Machine-learning estimates, not calculations

wurtzite GaN, nearest-neighbor pair of C substituting for N and substitutional Br on the N sublattice; ML-HSE06; energy released by the reaction Br_N(+2) + C_N(-1) → Br_N–C_N(+1) 1.01 eV
diamond-cubic Ge, Mn interstitial beside a missing Ge atom; ML-HSE06; energy released by the reaction v_Ge(-1) + Mn_i(+1) → v_Ge–Mn_i(0) 2.44 eV
diamond cubic Si in Fd-3m, interstitial C next to interstitial vanadium (V, which isn't a vacancy); ML-estimated hybrid DFT (HSE06); complex binding energy for Fermi energy at the conduction band edge (> 0 is attractive) 2.24 eV
β-Si3N4, substitutional Ca on the Si sublattice next to interstitial Na; ML-HSE06; binding energy, neutral complex from neutral partners 5.24 eV
wurtzite AlN, vacant N site paired with the N monovacancy at nearest-neighbour distance; surrogate HSE06; complex binding energy, v_N(0) + v_N(0) → v_N–v_N(0) 1.03 eV
In0.5Ga0.5As, with In and Ga in alternate (001) planes (the real alloy is mostly random), complex of Ag replacing an In atom and Lu replacing a Ga atom; estimated HSE06; energy released by the reaction Ag_In(-1) + Lu_Ga(0) → Ag_In–Lu_Ga(-1) 0.08 eV
α-SnO in P4/nmm, V_O vacancy next to a Cl_i interstitial; estimated HSE06; neutral binding energy 1.38 eV
zinc-blende GaAs, first-neighbour pair formed by As substituting for Ga and Sr substituting for Ga; ML-HSE06; energy gain upon As_Ga(+2) + Sr_Ga(-1) → As_Ga–Sr_Ga(+1) 0.82 eV
InGaZnO4 in P2/m, Ca substituting for Zn with Sn on the In sublattice as its nearest neighbour, an ordered alloy; surrogate HSE06; E_B (neutral) 0.03 eV
ferroelectric orthorhombic HfO2, complex of P substituting for Hf and an O_i interstitial; ML-estimated HSE06; neutral-state association energy 2.55 eV
hexagonal La2O3, first-neighbour pair formed by interstitial Co and Fe occupying one La site; ML-estimated HSE06; charge-conserving binding energy for Fe_La(0) + Co_i(+3) → Fe_La–Co_i(+3) 0.71 eV
monoclinic Ga2O3, nearest-neighbour configuration of an interstitial Ga atom and substitutional Ta on the Ga site; ML-estimated HSE06; binding energy of the complex formed via Ta_Ga(+1) + Ga_i(+2) → Ta_Ga–Ga_i(+3) 0.37 eV
α-quartz GeO2 in P3121, complex of Be at a Ge site and P replacing a Ge atom; estimated HSE06; binding energy (Fermi level at mid-gap) 1.63 eV
bulk 2H-WSe2, Nb on W's site next to interstitial F; ML-predicted HSE06; neutral-state association energy 0.01 eV
HfZrO4 in Pc, nearest-neighbor pair of S on the O site and a F atom occupying an O site, an ordered alloy; estimated HSE06; pair binding energy for a Fermi level at mid-gap 0.21 eV
α-Al2O3, complex of Fe on the Al sublattice and Be substituting for Al at nearest-neighbour separation; surrogate HSE06; binding energy in the neutral charge state 0.75 eV
rhombohedral perovskite LaAlO3, substitutional Mo on the La sublattice paired with S at an O site; estimated HSE06; binding energy (positive if they attract) (Mo_La(+3) + S_O(+2) → Mo_La–S_O(+5)) 0.01 eV
3C-SiC, interstitial O paired with a single W atom replacing Si at nearest-neighbour distance; estimated HSE06; binding energy for E_F pinned at the conduction band's bottom 0.66 eV
zinc-blende SiGe in F-43m, complex of C substituting for Ge and P in place of one Ge atom, an ordered alloy; surrogate HSE06; binding energy (positive if they attract) (C_Ge(0) + P_Ge(+1) → C_Ge–P_Ge(+1)) -0.13 eV
cubic diamond (C), Y_C substitutional defect in the first coordination shell of a single Sn atom replacing C; ML-predicted HSE06; binding energy associated with Sn_C(0) + Y_C(+2) → Sn_C–Y_C(+2) 3.96 eV
zinc-blende GaSb, extra, interstitial hydrogen atom beside tungsten replacing a gallium atom; estimated HSE06; binding energy with the Fermi level at the conduction band's bottom 0.56 eV
HfSiO4 in I41/amd, complex of Be on the Hf site and Na replacing a Si atom; surrogate HSE06; association energy for Be_Hf(-2) + Na_Si(-1) → Be_Hf–Na_Si(-3) 1.08 eV
2H-WS2 in P63/mmc, F substituting for S immediately neighbouring Mg at a site normally held by W; ML-estimated HSE06; binding energy with pair and constituents neutral 2.42 eV
wurtzite ZnO in P63mc, nearest-neighbour configuration of a single I atom replacing O and Y substituting for Zn; estimated HSE06; complex binding energy with E_F at the valence band's top -0.6 eV
anatase TiO2 in I41/amd, Ga substituting for Ti immediately neighbouring W on the Ti sublattice; surrogate HSE06; binding energy of the pair in charge state +3 0.01 eV
alpha-quartz SiO2 in P3221, nearest-neighbor pair of a Fe atom occupying a Si site and As at a Si site; ML-estimated HSE06; charge-neutral pair binding energy 3.57 eV
tetragonal SrTiO3 in I4/mcm, Ag_Ti-Ca_Ti pair; surrogate HSE06; binding energy when E_F lies at the conduction band's bottom -0.39 eV
2H-MoS2, Ga on Mo's site next to In on Mo's site; estimated HSE06; binding energy of the complex formed via Ga_Mo(-2) + In_Mo(-2) → Ga_Mo–In_Mo(-4) -1.24 eV
rock-salt MgO, complex of Sb occupying one Mg site and Sc on the Mg sublattice at nearest-neighbour separation; surrogate HSE06; binding energy associated with Sb_Mg(-1) + Sc_Mg(+1) → Sb_Mg–Sc_Mg(0) 0.76 eV
monoclinic ZrO2 in P21/c, C on O's site next to interstitial vanadium (V, which isn't a vacancy); surrogate HSE06 hybrid DFT; binding energy (positive if they attract) (C_O(-2) + vanadium_i(+1) → C_O–vanadium_i(-1)) 1.49 eV
zinc-blende GaP, one Hf atom in place of a host Ga atom directly beside the O_P substitutional defect; ML-estimated HSE06; binding energy (positive if they attract) (between neutral defects) 2.04 eV